At the ML-r²SCAN+rVV10 level, Sc2MgBi (P4/mmm) shows a root-mean-square Fermi velocity of 4.44 ×10⁵ m/s. According to ML-r2SCAN, BaCo2Sb2 (I4/mmm) has a CIELAB lightness L* of 69.5. At the ML-r2SCAN level, Sc3Ti2Mn6Ge7 (Pmm2) shows a maximum ρλ over the transport axes of 64 ×10⁻¹⁶ Ω m². According to ML-r2SCAN, La6UFeGeAu4 (Cmcm) has a min(E_non-FM) − EFM of -11 meV per magnetic atom. At the ML-r2SCAN level, La3AlIn8Ag4Au2 (P4/mmm) shows an unscreened Drude ħω_p of 4.27 eV. At the ML-r2SCAN level, Ca3PtY3 (C2/m) shows a maximum ρλ over the transport axes of 50 ×10⁻¹⁶ Ω m². At the ML-r2SCAN level, Al7V5 (Immm) shows an imaginary part of the interband dielectric function at 0.5 eV of 42.0. At the ML-r2SCAN level, Ag6Sb3CS12 (P-4) shows a ħω_p,min of 0.89 eV. At the ML-r²SCAN+rVV10 level, K3ErU2Sb6 (C2/m) shows a theoretical density of 6.10 g/cm3. According to ML-r2SCAN, Li7SbO6 (R3) (at 300 K) has a thermal diffusivity α (lattice only) of 1.43 mm²/s. At the ML-r2SCAN level, SrAg2MnTe4 (I-42m) shows a transport spin polarization of 59 %. At the ML-r²SCAN+rVV10 and r²SCAN level, CdHg2S3 (Imm2) shows a maximum thickness-mode electromechanical coupling coefficient k_t² of 2.88 %.